Estimates for ideal, clean interfaces

[surrogate r2SCAN+rVV10] hexagonal Tm(0001)/hexagonal Hf5Ge3(10-11) stack: work of separation = 2.86 J/m2
[surrogate r2SCAN+rVV10] Pm-3m TbZn(110) on P6322 Ni3N(10-11): work of separation = 3.7 J/m2
[surrogate r2SCAN+rVV10] Pm-3m TiRu(111) on Pm-3m FeRh(110): work of separation = 4.06 J/m2
[surrogate r2SCAN+rVV10] tetragonal Ti4O5(101)/rhombohedral RbHoO2(10-14) stack (remark: this method failed a lab check: work of separation): work of separation = 2.23 J/m2